Estimates for ideal, clean interfaces

Task: estimate the surrogate r2SCAN+rVV10 result for InSe(0001) [P-6m2] on tetragonal Th2N2Te(101).
Answer: interface separation energy 0.49 J/m2

Q: What does surrogate r2SCAN+rVV10 give for face-centered cubic Au(100) on tetragonal Ir3Si(001)?
A: The interface separation energy is 3.29 J/m2.

Q: What does surrogate r2SCAN+rVV10 give for tetragonal WSi2(101) on cubic LaMg2(110)?
A: The interface separation energy is 2.92 J/m2.

Q: What does surrogate r2SCAN+rVV10 give for P42/mnm Ti2N(110) on Fm-3m KI(110) (remark: this method failed a lab check: work of separation)?
A: The interface separation energy is 0.84 J/m2.

Q: What does surrogate r2SCAN+rVV10 give for rhombohedral Ti2O3(0001) on γ-Ni(111)?
A: The interface separation energy is 2.69 J/m2.

Q: What does surrogate r2SCAN+rVV10 give for the Hf(0001)–TiSi(001) interface (remark: this method has passed no lab check, and failed one on pairs that react)?
A: The work of interfacial separation per unit area is 3.4 J/m2.

Q: What does surrogate r2SCAN+rVV10 give for tetragonal LaCuOSe(102) on cubic SrF2(110)?
A: The interface separation energy is 0.72 J/m2.

Q: What does surrogate r2SCAN+rVV10 give for A15 W(100) on cubic Lu2Ti2O7(100) (remark: this method failed a lab check: work of separation)?
A: The interface separation energy is 2.02 J/m2.